# Values estimated by a neural network for materials that may not exist (not calculations)

ML-r2SCAN meta-GGA predicts that the (212) surface of SrLa2Te2O5 in P4/mmm has a surface energy per unit area of 0.48 J m⁻².

ML-HSE06 hybrid DFT gives Al2BeO8Si2 in I41/acd, no. 142 an ε∞ of 2.90.

ML-r2SCAN+rVV10 gives Sb2Sn2Y5 in Cmce, no. 64 (remark: without LO-TO splitting) an ω_max(Γ) of 193 1/cm.

an ML model of a dielectric-dependent hybrid + spin-orbit coupling gives LaAlO3/Ca0.5Pb0.5Hf0.75Ti0.25O3 on LaAl0.75Ga0.25O3(001) (remark: this method failed a lab check) a barrier height for holes going from LaAlO3 to Ca0.5Pb0.5Hf0.75Ti0.25O3 of -1.39 eV.